Formula  Symmetry  Functional  Ratio of absorption cross-section to particle volume for a small sphere suspended in water at wavelengths of 400 to 700 nm [μm²/μm³]
Sc3Bi2Ge2  R-3  ML-r2SCAN meta-GGA  13
Sc3Ag  P3  ML-r2SCAN meta-GGA  23
Ga2Au8Al  Immm  ML-r2SCAN meta-GGA  18
Hf2Sc3Ta6VIn12  Cmcm  ML-r2SCAN meta-GGA  13